At the ML-r2SCAN+rVV10 level, a film of Re (0001) on YB6 (111) (remark: this method failed a lab check) shows a contact angle θ of 91 °.

At the ML-r2SCAN and r2SCAN+rVV10 level, LiTcO2F4 in P-421m shows an ε0 − ε∞ of 3.47.

According to ML-r2SCAN meta-GGA, NiY6S in No. 26 has a mean-field estimate of the ordering temperature of 67 K.

At the ML-r2SCAN+rVV10 with HSE06 band edges level, the tellurium vacancy in SnLi6Ge2Te3S6 in No. 148 (growth conditions giving the lowest defect formation energy) (remark: further charges may be stable) shows a defect formation energy at the valence band maximum (q = -1) of 3.35 eV.

At the ML-GW (G0W0@r2SCAN) level, Cd3Si3Ir6Se8S4 in Pmn21 shows a predicted direct band gap with SOC of 1.55 eV.

At the ML-r2SCAN+rVV10 level, Pb6HfTb6Na2O24 in No. 227 shows a universal anisotropy of 0.037.

According to ML-r2SCAN meta-GGA, Ti3PdLi2S8 in No. 166 has a plasma frequency along the direction where it is lowest of 0.69 eV.

At the ML-r2SCAN meta-GGA level, SnAgSeF in No. 129 shows a me* in the ab plane of 0.29 m_0.

According to ML-r2SCAN meta-GGA, Al2Pd5Mg in No. 55 has an interband part of Im ε(ω) at a photon energy of 3 eV of 8.9.

According to ML-r2SCAN meta-GGA, Hg3Cd9S13 in No. 6 has a hydrostatic charge coefficient dh (absolute value) of 0.92 pC/N.

According to ML-r2SCAN meta-GGA, PtPd2Ni6 in No. 136 has an E_coh with spin-orbit coupling of 4.54 eV atom⁻¹.

According to ML-r2SCAN+rVV10 shifted to the HSE06 gap, C34H20MgO8 in No. 2 has a long-wavelength limit of the optical refractive index n∞ of 1.88.